Within ML-r²SCAN, Cu₄PSe₄I (I-4, tetragonal) is found to have a me* of 0.31 mₑ.
NaTlGe2O6 (C2/c) was studied in ML-r2SCAN+U and HSE06, where its ε_inf equals 3.39.
cubic CaTe (100)/hexagonal GaS (0001) was studied in ML-r2SCAN+rVV10 with HSE06 band edges, where its valence band step from GaS to CaTe equals 1.50 eV.
Within ML-r2SCAN with HSE06 band edges, the Cd₂SeTe (001)–VRh₃ interface (remark: this method failed a lab check) is found to have a Schottky barrier height for electrons of 0.19 eV.
Within ML-r2SCAN+U, Ca₂MnFeBiPO₁₀ (P1, triclinic) is found to have a bulk modulus B of 108 GPa.
amorphous Sb17Si31Ge5Te47 was studied in ML-r2SCAN+rVV10 (remark: a learned potential made the glass), where its ΔEf equals 0.06 eV atom⁻¹.
NaSiBO₄ (P2₁/c, monoclinic) was studied in ML-r²SCAN (remark: without LO-TO splitting), where its highest phonon wavenumber at q = 0 (without LO–TO splitting) equals 1222 cm^-1.
Al(Mg) in magnesium mercury sulfide (Mg₂HgS₃) (Fdd2, orthorhombic) was studied in ML-r2SCAN with HSE06 band edges (remark: further charges may be stable), where its donor level (1+/0) above Ev equals 2.71 eV.